Estimated by a model fitted to DFT

{"formula": "monoclinic ZrO2", "sg": "P21/c", "case": "C on O's site next to Zn on Zr's site", "xc": "ML-estimated HSE", "remark": "shallow levels aren't counted", "charge-state transition level (0/−4) referenced to the VBM [eV]": 3.69}
{"formula": "4H-silicon carbide", "case": "F_i-Ba_Si associate", "xc": "ML-estimated HSE", "remark": "shallow levels aren't counted", "charge-state transition level (−2/−3) referenced to the VBM [eV]": 2.55}
{"formula": "ferroelectric orthorhombic hafnia", "case": "Cr_i-Ti_Hf associate", "xc": "ML-estimated HSE", "remark": "shallow levels aren't counted", "charge-state transition level (−2/−3) referenced to the VBM [eV]": 5.47}
{"formula": "Si2N2O", "sg": "Cmc21", "case": "Ca on Si's site next to Mg on Si's site", "xc": "estimated HSE", "remark": "shallow levels aren't counted", "charge-state transition level (−1/−2) referenced to the VBM [eV]": 2.44}
{"formula": "sapphire (aluminum oxide)", "case": "Ni_i-Ga_Al associate", "xc": "ML-HSE", "remark": "shallow levels aren't counted", "charge-state transition level (0/−2) referenced to the VBM [eV]": 7.15}
{"formula": "hexagonal lanthana", "sg": "P-3m1, #164", "case": "C_O-Al_La associate", "xc": "ML-HSE", "remark": "shallow levels aren't counted", "charge-state transition level (+4/+2) referenced to the VBM [eV]": 3.03}
{"formula": "hafnon (hafnium silicate)", "case": "Y_Hf-As_O associate", "xc": "ML-predicted HSE", "remark": "shallow levels aren't counted", "charge-state transition level (−1/−2) referenced to the VBM [eV]": 3.55}
{"formula": "wurtzite GaN", "sg": "P63mc", "case": "Nb on Ga's site next to interstitial Cu", "xc": "surrogate HSE", "remark": "shallow levels aren't counted", "charge-state transition level (+3/+2) referenced to the VBM [eV]": 1.55}